Q: What does ML-DFT-HSE06 give for triclinic CsSr₄Fe₅S₁₁O₂ in #1?
A: The predicted band-gap energy is 1.33 eV.

Q: What does an ML model of an optimally tuned hybrid with spin-orbit coupling give for NaSi2N3 in Cmc21?
A: The predicted band-gap energy is 6.74 eV.

Q: What does ML-DFT-HSE06 give for monoclinic Sc₂₄Ga₈O₄₇ in #6?
A: The predicted band-gap energy is 4.19 eV.

Q: What does ML-DFT-HSE06 give for rhombohedral Ag₃Cu₃Cd₃Sb₄S₁₂ in #146?
A: The predicted band-gap energy is 1.70 eV.

Task: estimate the ML-DFT-HSE06 result for hexagonal BCl₂F in #187.
Answer: predicted band-gap energy 7.16 eV

Q: What does ML-DFT-HSE06 give for SrBeGeO4 in P63?
A: The predicted band-gap energy is 5.81 eV.

Task: estimate the ML-DFT-HSE06 result for triclinic SrCaAs₂O₇ in #2.
Answer: predicted band-gap energy 5.63 eV

Task: estimate the ML-DFT-HSE06 result for triclinic K₂ZrNp₃RhO₁₄ in #2.
Answer: predicted band-gap energy 2.14 eV

Task: estimate the ML-DFT-HSE06 result for orthorhombic LiZn₂FeS₄ in #31.
Answer: predicted band-gap energy 2.53 eV

Q: What does ML-DFT-HSE06 give for monoclinic AgU₂O₂(PO₄)(P₂O₇) in #14?
A: The predicted band-gap energy is 3.55 eV.

Task: estimate the ML-DFT-HSE06 result for CoOCl in Ibam.
Answer: predicted band-gap energy 2.49 eV

Q: What does ML-DFT-HSE06 give for orthorhombic Rb₃B₂Sb₃ in #63?
A: The predicted band-gap energy is 1.62 eV.